Reminder to self: ML-estimated band gap of Co2BP3O12 (P63/m) = 3.30 electronvolts.
The ML-estimated band gap of CeBe3P3 lies near 0.60 eV.
material=Sc0.5Mn1.5O3, property=ML-estimated band gap energy, value=1.55 eV
Hint: ReH4AsO4 has an ML-estimated formation enthalpy of -1.2 eV/atom.
The standard ML-estimated polycrystalline Poisson's ratio of I4/mmm RuSi2 is 0.24.
The ML-estimated band gap characteristic of Ca9V6Cu3Hg2S29 is 2.04 eV.
The room-temperature ML-estimated C13 in SiPb2 is 44 GPa.
It is well established that the ML-estimated band gap of Te0.92Se0.08 is 0.56 eV.